Provenance: each value below was estimated by a machine-learned model emulating the named method, and none was calculated or measured. Some random noise has been added.

The predicted interfacial work of separation (both surfaces relaxed, impurity retained by the one that binds it more strongly) for the Mo(110)-on-polar orthorhombic hafnia-structured ZrO2(210) interface carrying 7.8 atoms of H per square nanometre (remark: this method failed a lab check: a work of adhesion's change between two substrates), using ML-estimated r²SCAN+rVV10, is 1.3 J/m2.
Note on an overlayer of Pd(111) on PdCoO2(01-12) with 7.7 N atoms per square nanometre at the buried interface (remark: this method has passed no lab check, and failed one on pairs that react): interfacial work of separation with ML-estimated r²SCAN+rVV10 is about 0.83 J/m2.
We report the ML-estimated r²SCAN+rVV10 relaxed interfacial work of separation for Pd(111) bonded to ZnO(10-10) with Cl at a dose of 9.9e14 cm^-2 in between (remark: this method failed a lab check: a work of adhesion's change between two substrates) as about 0.6 J/m2.
Evaluating the segregation energy (final minus initial energy as the dopant leaves the semiconductor interior for the best interface site) for interstitial Pd at the interface of SiGe(001) with an overlayer of CoSi (remark: an idealized interface) with ML-estimated DFT (r2SCAN) gives -1.8 eV.
The table lists the ML-estimated DFT (r2SCAN) work of adhesion (energy per area to part the interface into relaxed surfaces, leaving the impurity where the energy is lower) for Ir(111) on corundum-structured In2O3(0001) with 0.62 ML of Mg between them (remark: not checked against measurements) as 2.04 J/m2.
In ML-estimated hybrid DFT (HSE06), the binding energy (positive if they attract) (between neutral defects) associated with a vacancy–W defect pair (V_B–W_B) in h-BN is 4.68 eV.
